Estimated by a model fitted to DFT

Within surrogate HSE06, a Cu_i interstitial beside an Ag_Zn substitution in wurtzite ZnO is found to have a binding energy (positive if they attract) (Ag_Zn(0) + Cu_i(+1) → Ag_Zn–Cu_i(+1)) of 1.21 eV.
Within ML-HSE06, Al on Ga's site next to P on Ga's site in zinc-blende GaSb is found to have a binding energy (Fermi level at mid-gap) of 0.03 eV.
Within ML-HSE06, Sn at an Al site beside P in place of one O atom in α-Al2O3 is found to have a binding energy (positive if they attract) (Fermi level at mid-gap) of 1.61 eV.
Interstitial Zr, q = +2 in zinc-blende BAs was studied in ML-HSE06, where its migration enthalpy equals 2.48 eV.
Within ML-HSE06, a nearest-neighbor pair of N replacing a C atom and a Bi_C substitution in 4H-SiC is found to have a binding energy (positive if they attract) (Bi_C(+1) + N_C(+1) → Bi_C–N_C(+2)) of -0.14 eV.
The 1NN complex of the C_O substitutional defect with the Cl_i defect in bixbyite In2O3 was studied in ML-predicted HSE06, where its binding energy (positive if they attract) (between neutral defects) equals 0.73 eV.
As on O's site next to interstitial Mn in monoclinic ZrO2 was studied in ML-predicted HSE06 (remark: shallow levels aren't counted), where its thermodynamic +6/+4 level above the valence band equals 1.59 eV.
Within estimated HSE06, substitutional P on the C site adjacent to substitutional Zr on the C site in diamond (remark: shallow levels aren't counted) is found to have a 0/-1 level, VBM-referenced of 4.57 eV.
Within surrogate HSE06, a F_i interstitial beside Se replacing an O atom in β-Ga2O3 (remark: shallow levels aren't counted) is found to have a transition level above valence band (+1/-1) of 2.17 eV.
The Li_Si-V_Si pair in β-Si3N4 was studied in surrogate HSE06, where its energy gain upon Li_Si(-1) + v_Si(-1) → Li_Si–v_Si(-2) equals 1.22 eV.
The nearest-neighbour configuration of substitutional B on the Si site and a single Ni interstitial in zircon-type HfSiO4 was studied in ML-estimated HSE06, where its binding energy (positive if they attract) (B_Si(-1) + Ni_i(+1) → B_Si–Ni_i(0)) equals 1.22 eV.
Within surrogate HSE06, the 1NN complex of the O-on-S substitution with Se on the S sublattice in 2H-WS2 in P63/mmc is found to have a neutral-state association energy of 0.01 eV.
The nearest-neighbour pair of a single Zn atom replacing Ga and Hf on the Ga sublattice in wurtzite GaN in P63mc was studied in ML-predicted HSE06, where its energy released by the reaction Hf_Ga(+1) + Zn_Ga(-1) → Hf_Ga–Zn_Ga(0) equals 0.57 eV.
Within ML-estimated r2SCAN, S_int in charge state +2 in GaP in F-43m (zinc-blende) is found to have a long-range migration barrier of 1.4 eV.
Cd atom at an interstitial site [0] in Si (diamond-cubic) was studied in ML-HSE06, where its energy barrier for diffusion (excluding formation) equals 0.99 eV.
One H atom in an interstitial position as a nearest neighbour of a single Si atom replacing O in monoclinic HfO2 was studied in ML-predicted HSE06 (remark: shallow levels aren't counted), where its E_C − ε(+1/-1) equals 2.53 eV.
Within ML-predicted HSE06, a zirconium vacancy beside iron at a hafnium site in Hf0.5Zr0.5O2 in hafnia's polar orthorhombic form, with Hf and Zr in alternate (001) planes is found to have a pair binding energy (Fe_Hf(+1) + v_Zr(0) → Fe_Hf–v_Zr(+1)) of 0.52 eV.
Cl on As's site next to F on As's site in zinc-blende GaAs was studied in estimated HSE06, where its association energy for Cl_As(+2) + F_As(+2) → Cl_As–F_As(+4) equals -0.62 eV.
Within surrogate HSE06, one O atom in an interstitial position and interstitial Cr on neighbouring sites in hexagonal La2O3 (remark: shallow levels aren't counted) is found to have a depth of the 0/-1 level below the CBM of 2.07 eV.
Within ML-estimated HSE06, a Hf atom occupying an Al site beside Fe at an Al site in wurtzite AlN is found to have an energy released by the reaction Fe_Al(-1) + Hf_Al(0) → Fe_Al–Hf_Al(-1) of 0.7 eV.
Within ML-HSE06, the Mn_Sn substitutional defect and F on the O sublattice on neighbouring sites in tetragonal rutile SnO2 is found to have a binding energy (positive if they attract) (Fermi level at the valence band's top) of -0.73 eV.
Te occupying one N site and the F-on-N substitution side by side in Si2N2O in Cmc21 was studied in surrogate HSE06 (remark: shallow levels aren't counted), where its distance of the +1/-1 level below the conduction band equals 2.19 eV.
The Cd_Si-N_i complex in α-quartz SiO2 was studied in ML-HSE06 (remark: shallow levels aren't counted), where its -2/-3 level relative to the VBM equals 5.76 eV.
Within ML-HSE06, substitutional tin on the zinc sublattice beside antimony substituting for zinc in sphalerite (ZnS) is found to have an energy released by the reaction Sb_Zn(+1) + Sn_Zn(+2) → Sb_Zn–Sn_Zn(+3) of -0.67 eV.
One Fe atom in an interstitial position immediately neighbouring Sb on the Ge sublattice in rutile GeO2 was studied in ML-predicted HSE06, where its stabilization energy of the pair in Sb_Ge(+1) + Fe_i(0) → Sb_Ge–Fe_i(+1) equals 0.16 eV.
Within estimated HSE06, the nearest-neighbour configuration of Hf at a site normally held by Zr and the H_i defect in zircon-type ZrSiO4 (remark: shallow levels aren't counted) is found to have a -1/-2 thermodynamic level (from VBM) of 6.38 eV.
Within estimated r2SCAN, interstitially diffusing Sn [+2] in zinc-blende ZnTe is found to have an activation energy for migration of 1.09 eV.
Interstitially diffusing Co in charge state 0 in AlAs (zinc-blende) was studied in ML-r2SCAN, where its migration enthalpy equals 0.43 eV.
The vanadium interstitial adjacent to a substitutional zinc impurity at the calcium site in alpha-calcium difluoride was studied in estimated HSE06 (remark: shallow levels aren't counted), where its (+/0) defect level below the bottom of the conduction band equals 2.52 eV.
Within estimated r2SCAN, Ge migration by the vacancy mechanism in NiSi in Pnma (orthorhombic, on Ni's site, paired with a vacancy of Ni) is found to have a kinetic barrier to long-range diffusion of 2.33 eV.
A vacant Mg site next to an extra, interstitial Cu atom in MgO in Fm-3m was studied in ML-predicted HSE06 (remark: shallow levels aren't counted), where its transition level above valence band (+1/0) equals 1.03 eV.
Te on the As site next to an extra, interstitial H atom in CuAu-I ordered InGaAs2 in P-4m2 (an ordered alloy) was studied in estimated HSE06 (remark: shallow levels aren't counted), where its +2/0 level, VBM-referenced equals 0.54 eV.